Task: estimate the ML-r2SCAN+rVV10 with HSE06 band edges result for SrHCl(001) [P4/nmm] covered by MoSi2(110) [I4/mmm] (remark: this method failed a lab check).
Answer: electron barrier 1.81 eV

Task: estimate the ML-r2SCAN+rVV10 with HSE06 band edges result for Fm-3m Ag(111) on P4/nmm BiOI(001) (remark: this method failed a lab check).
Answer: electron barrier -0.56 eV

Q: What does ML-r2SCAN+rVV10 with HSE06 band edges give for I4/m Nb5Se4(110) on R-3m KLaO2(10-14) (remark: this method failed a lab check)?
A: The electron barrier is 2.15 eV.

Task: estimate the ML-r2SCAN+rVV10 with HSE06 band edges result for ZnPtF6(12-32) [R-3] covered by Hf(10-10) [P63/mmc] (remark: this method failed a lab check).
Answer: electron barrier 0.90 eV

Task: estimate the ML-r2SCAN+rVV10 with HSE06 band edges result for MnO(100) [Fm-3m] covered by PdCoO2(0001) [R-3m] (remark: this method failed a lab check).
Answer: electron barrier 1.00 eV

Q: What does ML-r2SCAN+rVV10 with HSE06 band edges give for MgSb2O6(101) [P42/mnm] covered by HfB12(111) [Fm-3m], fit 2 (remark: this method failed a lab check)?
A: The electron barrier is -0.08 eV.

Task: estimate the ML-r2SCAN+rVV10 with HSE06 band edges result for BeTe(110) [F-43m] covered by Zr5Te4(110) [I4/m] (remark: this method failed a lab check).
Answer: electron barrier 0.89 eV

Task: estimate the ML-r2SCAN+rVV10 with HSE06 band edges result for GaP(110) [F-43m] covered by Ti2O3(0001) [R-3c] (remark: this method failed a lab check).
Answer: electron barrier 1.16 eV

Q: What does ML-r2SCAN+rVV10 with HSE06 band edges give for P-3m1 Ag2F(01-11) on P-4m2 InGaAs2(100) [zincblende (110)] (remark: this method failed a lab check)?
A: The electron barrier is 0.21 eV.

Task: estimate the ML-r2SCAN+rVV10 with HSE06 band edges result for BaGeF6(11-20) [R-3m] covered by Ta2Si(112) [I4/mcm] (remark: this method failed a lab check).
Answer: electron barrier 1.33 eV

Task: estimate the ML-r2SCAN+rVV10 with HSE06 band edges result for R-3m Sb(0001) on F-43m LiAlSi(110) (remark: this method failed a lab check).
Answer: electron barrier 0.16 eV

Task: estimate the ML-r2SCAN+rVV10 with HSE06 band edges result for Cu2HgSiSe4(010) [Pmn21] covered by NbAs(103) [I41md] (remark: this method failed a lab check).
Answer: electron barrier 0.18 eV

Q: What does ML-r2SCAN+rVV10 with HSE06 band edges give for SnO(001) [P4/nmm] covered by TaSb2(10-1) [C2/m] (remark: this method failed a lab check)?
A: The electron barrier is 0.03 eV.

Q: What does ML-r2SCAN+rVV10 with HSE06 band edges give for SnS2(0001) [P-3m1] covered by ErSb(100) [Fm-3m] (remark: this method failed a lab check; 4f levels left out)?
A: The electron barrier is 0.22 eV.

Task: estimate the ML-r2SCAN+rVV10 with HSE06 band edges result for CaMg2As2(0001) [P-3m1] covered by MoO2(100) [P42/mnm] (remark: this method failed a lab check).
Answer: electron barrier 1.87 eV

Task: estimate the ML-r2SCAN+rVV10 with HSE06 band edges result for Ca2PI(0001) [R-3m] covered by AuSn4(001) [Ccce] (remark: this method failed a lab check).
Answer: electron barrier 1.09 eV